ML estimates for materials that may not exist (not calculations)

Fm-3m Ag(110) on F-43m BeS(110) / ML-r²SCAN+rVV10 with HSE06 band edges (remark: this method failed a lab check) / n-type Schottky barrier: 1.4 eV
V3Si (100)/ScAuSn (100) interface / ML-r²SCAN+rVV10 with HSE06 band edges (remark: this method failed a lab check) / n-type Schottky barrier: 0.3 eV
NiTe2 (0001)/CaMg2Bi2 (0001) interface / ML-r²SCAN+rVV10 with HSE06 band edges (remark: this method failed a lab check) / n-type Schottky barrier: 1.1 eV
Pm-3m RuAl(100) on F-43m CdS(110) / ML-r²SCAN+rVV10 with HSE06 band edges (remark: this method failed a lab check) / n-type Schottky barrier: 0.2 eV
LuMg (110)/BiFeO3 (11-20) interface / ML-r²SCAN+rVV10 with HSE06 band edges (remark: this method failed a lab check) / n-type Schottky barrier: 0.8 eV
P-6m2 WC(11-20) on P4/nmm NdSF(001) / ML-r²SCAN+rVV10 with HSE06 band edges (remark: this method failed a lab check; 4f levels left out) / n-type Schottky barrier: -0.1 eV
ThRh3 (110)/AlGa3N4 (010) [wurtzite (11-20)] interface / ML-r²SCAN+rVV10 with HSE06 band edges (remark: this method failed a lab check) / n-type Schottky barrier: 1.7 eV
NiS (02-21)/PtO2 (110) interface / ML-r²SCAN+rVV10 with HSE06 band edges (remark: this method failed a lab check) / n-type Schottky barrier: 0.9 eV
tetragonal YSi2 (001)/Ba2HfS4 (001) interface / ML-r²SCAN+rVV10 with HSE06 band edges (remark: this method failed a lab check) / n-type Schottky barrier: -0.4 eV
P63/mmc Cr2AlC(0001) on P-3m1 ZrSe2(0001) / ML-r²SCAN+rVV10 with HSE06 band edges (remark: this method failed a lab check) / n-type Schottky barrier: 0.1 eV
Pd2Si (10-10)/Fe2O3 (0001) interface / ML-r²SCAN+rVV10 with HSE06 band edges (remark: this method failed a lab check) / n-type Schottky barrier: 1.2 eV
Fm-3m Pt(111) on C2/m In2Si2O7(110) / ML-r²SCAN+rVV10 with HSE06 band edges (remark: this method failed a lab check) / n-type Schottky barrier: 1.5 eV